Estimated by a model fitted to DFT

tetragonal NbP(001) covered by pyrochlore Bi2Ru2O7(100) by ML-r²SCAN+rVV10 → work of separation per unit area 4.01 J/m^2
cubic YPt3(100) covered by orthorhombic SrNbO3(100) by ML-r²SCAN+rVV10 → work of separation per unit area 3.35 J/m^2
cubic CdTe(110) covered by monoclinic ZrTe3(10-1) by ML-r²SCAN+rVV10 (remark: this method failed a lab check: work of separation) → work of separation per unit area 0.33 J/m^2
I4/mcm Hf2Ge(211) on Fm-3m Au(111) by ML-r²SCAN+rVV10 → work of separation per unit area 3.11 J/m^2
C2/m NbAs2(001) on R-3c Ni3C(01-12) by ML-r²SCAN+rVV10 → work of separation per unit area 4.08 J/m^2
cubic AlAs(110) covered by monoclinic HfTe3(001) by ML-r²SCAN+rVV10 (remark: this method failed a lab check: work of separation) → work of separation per unit area 0.42 J/m^2
antifluorite K2S(110) covered by rock-salt ThSe(100) by ML-r²SCAN+rVV10 (remark: this method failed a lab check: work of separation) → work of separation per unit area 0.47 J/m^2
Ce(111) bonded to polar orthorhombic hafnia-structured HfO2(110) by ML-r²SCAN+rVV10 (remark: this method failed a lab check: a work of adhesion's change between two substrates) → interface separation energy 2.03 J/m^2